Estimates, from a fitted model

For each compound: ML-estimated lattice parameter [Å]; ML-estimated enthalpy of formation ΔH_f [eV per atom]; ML-estimated Young's modulus E [GPa]; ML-estimated bulk modulus K [GPa]; ML-estimated volume per atom [Å³]
hexagonal rubidium iron bromide Rb3Fe2Br9 (P63/mmc) | 7.41 -1.34 18.5 14.9 31
P4/nmm Bi4BrF3O4 | 4.004 -1.73 77 68 16.1
P63/m Ca13B6N12H8 | 6.051 -1.09 80 67 13.6
tetragonal intermetallic IrAl3 (P42/mnm) | 6.207 -0.70 190 146 15.4
trigonal intermetallic Ta2Rb2Pd (P-3m1) | 5.074 0.09 28.1 24.9 33
cubic Nb1 O6 Rb1 Se1 (Fd-3m) | 9.62 -1.92 85 55 15.9
tetragonal B1 Ba2 Cl17 Te6 (I4/m) | 11.76 -1.16 18.1 16.4 30
cubic zirconium nitride ZrN2 (Fd-3m) | 4.995 -1.26 419 281 10.1
trigonal Te1.8Se0.2Pd (P-3m1) | 4.184 -0.31 67 66 24
I4/mcm Ba0.98Sr0.02CN2 | 7.05 -0.87 50 67 16.5
R3m C6Ga4Zr3 | 3.328 -0.42 266 171 12.7
cubic barium cobalt silicide BaCo4Si12 (Im-3) | 7.68 -0.35 218 132 14.5
cubic As4 Ge1 Te8 (F-43m) | 6.211 -0.07 46.0 37.3 28
F-43m Sm4NiCd0.08Tl0.92 | 12.19 -0.36 60 49.7 27
hexagonal V2Ge0.26Al0.74C (P63/mmc) | 2.962 -0.50 286 174 11.9
tetragonal SmO2Si1.93Ge0.07 (I4/mmm) | 5.266 -2.15 147 107 15.9
cubic Br2 O6 Sr1 (Pa-3) | 7.56 -0.81 41.2 32.2 16.2
cubic B1 Ce3 N1 (Pm-3m) | 4.751 -0.84 105 75 21
rhombohedral NaNi0.9V1.1AsO12S2 (R-3c) | 8.12 -1.74 90 55 12.3
cubic intermetallic HgAu7 (Fm-3m) | 7.72 0.02 69 148 17.3
I-43d La2C2.936B0.01 | 9.85 -0.33 112 91 17.1
Fd-3m LiGdSe2 | 4.841 -1.88 61 43.1 24
P-3m1 ScAgSe2 | 4.038 -1.25 63 62 22
tetragonal samarium gallium silicide SmGaSi (I41md) | 4.102 -0.72 146 89 21
trigonal SnSe0.4S1.6 (P-3m1) | 3.724 -0.52 52 31.3 23
hexagonal Sr3P0.58B1.42O2.76 (P63/mmc) | 5.984 -2.53 99 64 18.2
cubic cobalt nickel selenide Co7.92Ni1.08Se8 (Fm-3m) | 7.77 -0.34 112 93 16.0
cubic Co1 Cr1 Fe1 Ge1 Rh1 (Pm-3m) | 3.906 -0.26 185 181 12.8
tetragonal Cr1 Ge2 Mn2 O7 (P-421m) | 8.75 -2.11 169 164 11.1
P63/mmc Ti2Al0.2Cu0.8N | 3.974 -1.05 240 180 12.4
tetragonal intermetallic GdMn4Mg8 (I4/mmm) | 10.53 -0.03 83 54 20
F-43m TiCdAu4 | 6.50 -0.28 123 143 17.2